Predictions of a model fitted to DFT for materials that may not exist

Calculations on K4AtBr3 (Cmmm) with ML-r2SCAN+rVV10 yield a distance to the next conduction band of 1.20 eV.
With ML-r2SCAN+rVV10 shifted to the HSE06 gap, we obtain for SrBiTaO4F2 (Pc) an efficiency of an ideal solar cell 0.5 μm thick by direct absorption of 0.0 %.
With ML-r2SCAN+rVV10 and r2SCAN, we obtain for K2Pd3O4 (Fddd) a hole Frohlich coupling of 2.87.
With ML-r2SCAN, we obtain for MgHf2Pt3 (Cmmm) a longitudinal sound speed of 3.76 km/s.